Machine-learning estimates, not calculations

orthorhombic AuSn4 (001) deposited on hexagonal Hf (0001) by surrogate r2SCAN+rVV10 → work of separation 2.9 J/m²
bcc Ra (110) deposited on hexagonal WN (10-10) by surrogate r2SCAN+rVV10 → work of separation 1.8 J/m²
TiSi2 (001) [Cmcm] deposited on orthorhombic Y4C5 (110) by surrogate r2SCAN+rVV10 → work of separation 2.3 J/m²
cubic ScPd3 (110) deposited on tetragonal FePd (001) by surrogate r2SCAN+rVV10 → work of separation 4.2 J/m²